{"compound": "film of GaBe on a-ZrO2, with 4.5 interfacial O atoms per nm²", "method": "ML-r²SCAN", "remark": "a learned potential made the glass; this method failed a lab check", "effective metal work function [eV]": 3.8}
{"compound": "KCr3S3 (potassium chromium sulfide)", "space_group": "P6_3/m, #176", "method": "ML-r²SCAN+rVV10", "mean κ_lat at 300 K with no phonon–isotope scattering (r2SCAN phonon BTE) [W/mK]": 3}
{"compound": "Cu4ZnS3 (copper zinc sulfide)", "space_group": "C2, #5", "method": "ML-HSE06", "estimated electronic band gap [eV]": 1.3}
{"compound": "MgAlSiN3", "space_group": "Cc", "system": "N vacancy, in the growth that favours it most", "method": "ML-r²SCAN with HSE06 band edges", "remark": "further charges may be stable", "E_form (E_F at midgap) [eV]": 2.0}